Surrogate-model predictions

Formula, Symmetry, Case, Theory, Result
HfO2, Pca21, Cu on Hf's site next to Zr on Hf's site, surrogate HSE06, binding energy (positive if they attract) (Cu_Hf(-2) + Zr_Hf(0) → Cu_Hf–Zr_Hf(-2)) 0.12 eV
4H-silicon carbide, "P63mc, no. 186", Cl at the Si position complexed with K at the C position, surrogate HSE06, binding energy (positive if they attract) (Cl_Si(+1) + K_C(0) → Cl_Si–K_C(+1)) 4.05 eV